monoclinic CoW2V2 (C2/m, no. 12); ML-r2SCAN meta-GGA; interband part of Im ε(ω) at a photon energy of 0.5 eV: 100
monoclinic CrCo3As5Ir5 (Cc, no. 9); ML-r2SCAN meta-GGA; interband part of Im ε(ω) at a photon energy of 0.5 eV: 48
monoclinic Bi4InSc14Te2As2N (C2/m, no. 12); ML-r2SCAN meta-GGA; interband part of Im ε(ω) at a photon energy of 0.5 eV: 38.8
monoclinic Nb12Y4Ca15Sr4Ba5 (C2/m, no. 12); ML-r2SCAN meta-GGA; interband part of Im ε(ω) at a photon energy of 0.5 eV: 68
tetragonal Au3PtCu2 (P4/mmm, no. 123); ML-r2SCAN meta-GGA; interband part of Im ε(ω) at a photon energy of 0.5 eV: 53
Hf3Cu5 (Cmmm); ML-r2SCAN meta-GGA; interband part of Im ε(ω) at a photon energy of 0.5 eV: 63
hexagonal ReMo4WC6 (P-62m, no. 189); ML-r2SCAN meta-GGA; interband part of Im ε(ω) at a photon energy of 0.5 eV: 13.8
tetragonal AlAu3Sr2Ge4 (P-4m2, no. 115); ML-r2SCAN meta-GGA; interband part of Im ε(ω) at a photon energy of 0.5 eV: 57
hexagonal AuCu4Sc5 (P-6m2, no. 187); ML-r2SCAN meta-GGA; interband part of Im ε(ω) at a photon energy of 0.5 eV: 91
rhombohedral La3ZnCa3S8 (R-3m, no. 166); ML-r2SCAN meta-GGA; interband part of Im ε(ω) at a photon energy of 0.5 eV: 0.51
ScCrRuP2 (I-4m2); ML-r2SCAN meta-GGA; interband part of Im ε(ω) at a photon energy of 0.5 eV: 40.3
tetragonal Zn4PtSr2Ge3 (P-4m2, no. 115); ML-r2SCAN meta-GGA; interband part of Im ε(ω) at a photon energy of 0.5 eV: 42.6